# Output of a DFT surrogate for materials that may not exist (not calculations)

Sc$_2$RhIn(100) surface [Fm-3m, no. 225] / ML-r2SCAN / r²SCAN ΔE$_{ads}$(H): -0.73 eV
ZrV$_2$O$_5$ [Cmcm, no. 63] / ML-r2SCAN / κ$_L$ (avg., isotopically pure, 300 K, r2SCAN-BTE): 10.3 W/mK
KMgPO$_4$ [Pnma, no. 62] / ML-HSE06 / clamped-ion dielectric permittivity ε(∞): 2.37
cubic MgPd(100)/orthorhombic Sr$_2$Si(100) Schottky contact / ML-r2SCAN+rVV10 with HSE06 band edges (remark: this method failed a lab check) / Schottky barrier Φ$_n$: 0.37 eV
PtV$_2$O$_6$(110) surface [P4$_2$/mnm, no. 136], from the bulk band edges / ML-HSE06 / IP: 7.20 eV
a-Hf$_{0.44}$Al$_{0.34}$Sr$_{0.22}$O$_{1.61}$ / ML-r2SCAN+rVV10 (remark: a learned potential made the glass) / tensile modulus: 112 GPa
C$_8$F$_6$N$_2$O$_4$ [C222$_1$, no. 20] / ML-r2SCAN+rVV10 / effective mass of electrons: 5.3 m_0
Li3ZnF7 [Cm] / ML-r2SCAN+U / effective mass (holes): 6.8 m_0
AlAs0.625Sb0.375/Al0.0625Ga0.9375Sb on In0.75Al0.25As(001) / ML-HSE06+SOC (remark: this method failed a lab check) / band offset CBM(Al$_{0.0625}$Ga$_{0.9375}$Sb) − CBM(AlAs$_{0.625}$Sb$_{0.375}$): 0.13 eV
LuIn$_2$GaS$_6$ [C2/c, no. 15] / ML-r2SCAN+rVV10 / predicted bandgap energy: 1.97 eV
a-Ge$_{18}$Sb$_{12}$Se$_{13}$Te$_{57}$ / ML-HSE06 (remark: a learned potential made the glass) / predicted gap without tail states: 1.35 eV
AgTbO$_2$ [Pmna, no. 53] / ML-r2SCAN / effective mass of electrons: 0.71 m_0
amorphous Hf66Zr30H4 at 1.862 g/cm³ / ML-r2SCAN+rVV10 (remark: a learned potential made the glass) / formation energy per atom: 0.13 eV per atom
KRbCdBr3Cl [P-1] / ML-r2SCAN+rVV10 / effective mass of electrons: 0.47 m_0
Na$_5$Ba$_6$Cu$_7$ [P-3m1, no. 164] / ML-r2SCAN, quasi-harmonic to first order / α$_V$/3 at 300 K (r2SCAN): 25.4 ppm/K
BaSr$_3$AgSbAs$_4$(010) surface [P-1, no. 2] / ML-r2SCAN / IP: 3.26 eV
amorphous Te76Ti14W10 oxide / ML-r2SCAN+rVV10 (remark: a learned potential made the glass) / tensile modulus: 50.6 GPa
C$_{14}$H$_{17}$NO$_3$S [P2$_1$, no. 4] / ML-r2SCAN+rVV10 / effective mass (holes): 11.0 m_0
NbCoB$_2$(112) surface [Pnma, no. 62] / ML-r2SCAN / E$_{vac}$ − E$_F$: 4.61 eV
BaSc$_2$(TeO$_3$)$_4$ [P-1, no. 2] / ML-PBE0 / clamped-ion dielectric permittivity ε(∞): 3.58
body-centered cubic Li(110)/orthorhombic CdP$_2$(100) Schottky contact / ML-r2SCAN+rVV10 with HSE06 band edges (remark: this method failed a lab check) / Schottky barrier Φ$_n$: 0.60 eV
Tm$_2$Os$_3$Ga$_{10}$ [P4/mbm, no. 127] / ML-r2SCAN / ΔE$_f$: -0.46 eV per atom
La2CuAl2 [C2/m] / ML-r2SCAN / predicted bandgap energy: 0.00 eV
amorphous HfO$_2$/Al$_3$Hf interface, with 7 O/nm² at the interface / ML-r2SCAN (remark: a learned potential made the glass) / ideal work of separation with unrelaxed surfaces: 3.13 J/m²